Rough figures, taken from calculations and perturbed at random

* beta-Ga2O3 in C2/m, Zr–Sn defect pair (Zr_Ga–Sn_Ga): approximate DFT-HSE06 binding energy (isolated defects minus complex) for Sn_Ga^• + Zr_Ga^• → (Sn_Ga–Zr_Ga)^•• -0.42 eV
* alpha-GaN, F–Sn defect pair (F_i–Sn_Ga): approximate DFT-HSE06 (remark: F_i can rearrange into a lower defect) binding energy (isolated defects minus complex) for Fermi level in the middle of the gap 0.74 eV
* ZB InP, P–N defect pair (P_In–N_P): approximate DFT-HSE06 binding energy (isolated defects minus complex) for neutral pair from neutral constituents 0.24 eV
* ordered Hf0.5Zr0.5O2 in Pc, H–Al defect pair (H_i–Al_Zr), compositionally ordered alloy: approximate DFT-HSE06 binding energy (isolated defects minus complex) for Fermi level at the conduction band minimum 0.31 eV
* β-Si3N4, vacancy–C defect pair (Va_N–C_N): approximate DFT-HSE06 binding energy (isolated defects minus complex) for C_N′ + Va_N^• → (C_N–Va_N)^× 0.94 eV
* m-HfO2, Cu–Sr defect pair (Cu_i–Sr_Hf): approximate DFT-HSE06 binding energy (isolated defects minus complex) for Sr_Hf′ + Cu_i^•• → (Sr_Hf–Cu_i)^• 0.69 eV
* diamond-cubic Ge in Fd-3m, Bi on Ge's site next to Bi on Ge's site: approximate DFT-HSE06 binding energy (isolated defects minus complex) for Bi_Ge^• + Bi_Ge^• + 2 e⁻ → (Bi_Ge–Bi_Ge)^× 0.49 eV
* 2H-WS2, N–Cl defect pair (N_S–Cl_S): approximate DFT-HSE06 binding energy (isolated defects minus complex) for Fermi level at the valence band maximum 0.36 eV
* alpha-Al2O3 in R-3c, C on O's site next to La on Al's site: approximate DFT-HSE06 binding energy (isolated defects minus complex) for C_O^× + La_Al^× → (C_O–La_Al)^× 0.99 eV
* zinc-blende SiGe in F-43m, As on Si's site next to P on Ge's site, an ordered alloy: approximate DFT-HSE06 (remark: As_Si–P_Ge can rearrange into a lower defect) binding energy (isolated defects minus complex) for As_Si^• + P_Ge^• + 2 e⁻ → (As_Si–P_Ge)^× 0.91 eV
* hexagonal La2O3 in P-3m1, Si on La's site next to a vacancy of O: approximate DFT-HSE06 binding energy (isolated defects minus complex) for Si_La^• + Va_O^• → (Si_La–Va_O)^•• 0.06 eV
* cubic Y2O3 in Ia-3, Hf on Y's site next to interstitial O: approximate DFT-HSE06 binding energy (isolated defects minus complex) for Hf_Y^• + O_i′′ → (Hf_Y–O_i)′ 0.42 eV